triclinic C13H20Cu3 in P-1, No. 2 / ML-r2SCAN+rVV10 / calculated density 1.87 g/cm^3